Estimates, from a fitted model

The ML-estimated fundamental band gap of Sn0.15Ge0.85 is on the order of 0.33 electron-volts.